## TiV2O4 [P-1]
ML-DFT-HSE06 results
electronic permittivity: 7.05